Machine-learning estimates, not calculations

1. diamond cubic Si [Fd3̄m], As at a substitutional site next to Pd at a substitutional site (AsSi–PdSi): ML-estimated hybrid DFT (HSE06) binding energy (positive if they attract) (between neutral defects) 1.06 eV
2. bixbyite In2O3 [Ia-3], Zn on In's site next to a vacancy of In: ML-hybrid DFT (HSE06) (remark: shallow levels aren't counted) transition level above valence band (0/-1) 1.6 eV
3. tetragonal SrTiO₃ [I4/mcm], La substituting for Sr next to an interstitial Cr atom (La_Sr–Crᵢ): ML-hybrid DFT (HSE06) binding energy (positive if they attract) (La_Sr(+1) + Cr_i(0) → La_Sr–Cr_i(+1)) -0.02 eV
4. monoclinic HfO₂ [P2₁/c], Ca substituting for Hf next to K substituting for Hf (CaHf–KHf): estimated hybrid DFT (HSE06) binding energy (positive if they attract) (Ca_Hf(0) + K_Hf(+1) → Ca_Hf–K_Hf(+1)) 1.47 eV
5. tetragonal rutile SnO₂, Ga substituting for Sn next to Hf substituting for Sn (GaSn–HfSn): ML-hybrid DFT (HSE06) (remark: shallow levels aren't counted) transition level below conduction band (0/-1) 2.01 eV
6. 4H-SiC [P6₃mc], Se substituting for C next to an interstitial F atom (Se_C–Fᵢ): ML-estimated hybrid DFT (HSE06) (remark: shallow levels aren't counted) transition level above valence band (+1/0) 2.86 eV
7. wurtzite GaN [P6₃mc], vacancy on the Ga sublattice next to an interstitial Ni atom (V_Ga–Niᵢ): ML-estimated hybrid DFT (HSE06) binding energy (positive if they attract) (between neutral defects) 3.96 eV
8. 2H-MoS₂, Na substituting for Mo next to an interstitial Mn atom (Na_Mo–Mnᵢ): surrogate hybrid DFT (HSE06) binding energy (positive if they attract) (Na_Mo(-2) + Mn_i(+2) → Na_Mo–Mn_i(0)) 2.45 eV
9. beta-Ga₂O₃ [C2/m], C substituting for O next to Na substituting for Ga (CO–NaGa): estimated hybrid DFT (HSE06) binding energy (positive if they attract) (between neutral defects) 4.16 eV
10. wurtzite ZnO, diffusion of interstitial Cr, 1+ charge state: surrogate hybrid DFT (HSE06) migration barrier 0.7 eV
11. C [Fd3̄m], As at a substitutional site next to Bi at a substitutional site (AsC–BiC): estimated hybrid DFT (HSE06) (remark: shallow levels aren't counted) transition level above valence band (+2/+1) 1.86 eV
12. Ge-I, interstitial C atom next to an interstitial K atom (Cᵢ–Kᵢ): ML-estimated hybrid DFT (HSE06) binding energy (positive if they attract) (Fermi level at the conduction band's bottom) 0.85 eV
13. hexagonal BN, In substituting for B next to Mg substituting for B (InB–MgB): surrogate hybrid DFT (HSE06) binding energy (positive if they attract) (between neutral defects) 0.88 eV
14. rutile GeO₂ [P4₂/mnm], B substituting for Ge next to Ba substituting for Ge (BGe–BaGe): ML-predicted hybrid DFT (HSE06) (remark: shallow levels aren't counted) transition level above valence band (+2/+1) 0.03 eV
15. CuAu-I ordered In₀.₅Ga₀.₅As [P4̄m2], Ta substituting for In next to an interstitial Ni atom (Ta_In–Niᵢ), ordered alloy: estimated hybrid DFT (HSE06) (remark: shallow levels aren't counted) transition level above valence band (+1/0) 0.53 eV
16. zincblende GaP, Li substituting for Ga next to an interstitial Ni atom (Li_Ga–Niᵢ): estimated hybrid DFT (HSE06) binding energy (positive if they attract) (between neutral defects) 2.22 eV
17. cubic Y₂O₃ [Ia3̄], In substituting for Y next to Zn substituting for Y (InY–ZnY): estimated hybrid DFT (HSE06) (remark: shallow levels aren't counted) transition level below conduction band (-1/-3) 0.33 eV
18. wurtzite AlN, Fe substituting for Al next to Zr substituting for Al (FeAl–ZrAl): ML-hybrid DFT (HSE06) (remark: shallow levels aren't counted) transition level above valence band (0/-1) 4.84 eV
19. rhombohedral YOF, diffusion of interstitial Be, 2+ charge state: ML-estimated DFT (r2SCAN) migration barrier 1.19 eV
20. InGaZnO4 [P2/m], In on O's site next to interstitial Mn, an ordered alloy: ML-predicted hybrid DFT (HSE06) (remark: shallow levels aren't counted) transition level above valence band (+2/+1) 1.83 eV
21. alpha-Al₂O₃ [R3̄c], Ga substituting for Al next to Mn substituting for Al (GaAl–MnAl): ML-estimated hybrid DFT (HSE06) (remark: shallow levels aren't counted) transition level above valence band (+2/+1) 0.79 eV
22. monoclinic ZrO₂, Li substituting for Zr next to Mg substituting for Zr (LiZr–MgZr): ML-predicted hybrid DFT (HSE06) binding energy (positive if they attract) (Li_Zr(0) + Mg_Zr(0) → Li_Zr–Mg_Zr(0)) 1.13 eV
23. rhombohedral LaAlO₃ [R3̄c], La antisite on the Al site next to Sn substituting for Al (LaAl–SnAl): estimated hybrid DFT (HSE06) binding energy (positive if they attract) (between neutral defects) 0.04 eV
24. A-La₂O₃, Zn substituting for La next to an interstitial H atom (Zn_La–Hᵢ): ML-estimated hybrid DFT (HSE06) (remark: shallow levels aren't counted) transition level above valence band (0/-2) 3.59 eV
25. bulk 2H-WSe₂, diffusion of interstitial Cr, neutral charge state: ML-estimated DFT (r2SCAN) migration barrier 1.2 eV
26. sinoite (Si₂N₂O), As substituting for Si next to a N antisite on the O site (AsSi–NO): ML-estimated hybrid DFT (HSE06) (remark: shallow levels aren't counted) transition level above valence band (+1/0) 0.59 eV
27. zinc-blende GaAs [F-43m], Mg on Ga's site next to Zr on Ga's site: ML-hybrid DFT (HSE06) binding energy (positive if they attract) (Mg_Ga(-1) + Zr_Ga(+1) → Mg_Ga–Zr_Ga(0)) 0.3 eV
28. alpha-quartz SiO₂ [P3₂21], Ga substituting for Si next to Zn substituting for Si (GaSi–ZnSi): estimated hybrid DFT (HSE06) (remark: shallow levels aren't counted) transition level above valence band (0/-1) 1.8 eV
29. HfSiO₄ [I4₁/amd], C substituting for O next to Sr substituting for Hf (CO–SrHf): ML-predicted hybrid DFT (HSE06) (remark: shallow levels aren't counted) transition level above valence band (+1/0) 3.09 eV
30. wurtzite BeO [P63mc], F on O's site next to interstitial Ni: ML-predicted hybrid DFT (HSE06) binding energy (positive if they attract) (F_O(-1) + Ni_i(0) → F_O–Ni_i(-1)) 2.09 eV
31. zincblende ZnSe, diffusion of interstitial Mo, neutral charge state: ML-DFT (r2SCAN) migration barrier 0.91 eV
32. anatase TiO₂ [I4₁/amd], Al substituting for Ti next to Se substituting for O (AlTi–SeO): estimated hybrid DFT (HSE06) (remark: shallow levels aren't counted) transition level above valence band (+7/+5) 0.96 eV